A fitted model's guesses for possibly hypothetical materials.

compound; space group; case; functional; remark; transition level ε(−/0) measured down from the CBM [eV]
CdZn₄Te₄Se; Imm2; point defect Li_Zn; ML-HSE; further charges may be stable; 2.00
Sn₂MnMoO₆; Fm-3m; point defect In_Sn; ML-DD-RSH-CAM; further charges may be stable; 1.08
barium zirconate (BaZrO₃); R-3c; point defect Hf_Zr; ML-HSE; further charges may be stable; 0.01
LuCuHgSnS₄; I-4; point defect Al_Sn; ML-r²SCAN with HSE06 band edges; further charges may be stable; 0.30
double perovskite lanthanum zinc titanate; -; point defect Ti_Zn; ML-r²SCAN with HSE06 band edges; further charges may be stable; 0.64
Mg₄ZrN₄; P-1; point defect Ge_N; ML-r²SCAN with HSE06 band edges; further charges may be stable; 0.70
MgZnTe2; R3m; Li on Zn's site; ML-DD-RSH-CAM; further charges may be stable; 2.40
Ca₃Zn₃Te₂Se₁₂; Ia-3d; point defect As_Se; ML-r²SCAN with HSE06 band edges; further charges may be stable; 0.80
lithium peroxide (Li₂O₂); P6₃/mmc; point defect Hᵢ; ML-r²SCAN with HSE06 band edges; further charges may be stable; 2.83
Zr₃Au₄Sn₄; P-43m; point defect V_Au; ML-r²SCAN with HSE06 band edges; further charges may be stable; 0.55
Y2Zn2As3; C2/m; As vacancy; ML-HSE; further charges may be stable; 0.10
SrMg₂S₃; P-3m1; point defect N_S; ML-HSE; further charges may be stable; 2.53
Y₃CuGeS₇; P6₃; point defect Al_Ge; ML-r²SCAN with HSE06 band edges; further charges may be stable; 2.59
MgSnSb₂; I-42d; point defect O_Sb; ML-HSE; further charges may be stable; 0.67
AuAsO₄; C2/c; point defect P_As; ML-HSE; further charges may be stable; 0.30
Ag2MgGeS4; Pc; Mg on Ge's site; ML-HSE; further charges may be stable; 1.91
Ga₂GeTe; I-42d; point defect Sn_Ge; ML-HSE; further charges may be stable; 0.08
In₂GeS; I-42d; point defect Ge_S; ML-r²SCAN with HSE06 band edges; further charges may be stable; 0.30
C₁₆Li₆O₈Sc₂; C2/m; point defect V_O; ML-HSE; further charges may be stable; 0.26
copper cadmium tin sulfide (Cu₂CdSnS₄); I-42m; point defect V_Cu; ML-r²SCAN+rVV10 with HSE06 band edges; further charges may be stable; 1.04
Cu₆Cd₃Sb₄S₁₂; R3; point defect O_Sb; ML-DD-RSH-CAM; further charges may be stable; 1.14
zircon-type holmium orthovanadate; -; point defect Vac_V; ML-r²SCAN with HSE06 band edges; "further charges may be stable; 4f levels left out"; 1.51
Ca6Sb2AsP; P21/c; C on As's site; ML-r²SCAN+rVV10 with HSE06 band edges; further charges may be stable; 0.85
Mg2AlVO6; Cmc21; Si on Al's site; ML-DD-RSH-CAM; further charges may be stable; 0.56
SrZr₄(AsO₄)₆; R-3; point defect Cl_O; ML-r²SCAN with HSE06 band edges; further charges may be stable; 2.76
sanbornite (barium disilicate); -; point defect Al_Si; ML-r²SCAN with HSE06 band edges; further charges may be stable; 4.99
Ga₂TeSe₂; I4₁md; point defect Sb_Te; ML-DD-RSH-CAM; further charges may be stable; 1.80
Sr₇HgTe₇; P4/nmm; point defect V_Hg; ML-HSE; further charges may be stable; 1.24
BaCO3; Pnma; N on O's site; ML-r²SCAN with HSE06 band edges; further charges may be stable; 3.24
Al₄SnO₇; Pmn2₁; point defect Ni_Al; ML-r²SCAN with HSE06 band edges; further charges may be stable; 2.78
hafnium trisulfide (HfS₃); Cmcm; point defect As_S; ML-r²SCAN+rVV10 with HSE06 band edges; further charges may be stable; 0.55